Surrogate-model predictions

According to ML-HSE06, S occupying one O site and Lu occupying one Al site side by side in θ-Al2O3 [C2/m] has a binding energy (Fermi level at the valence band's top) of 0.87 eV.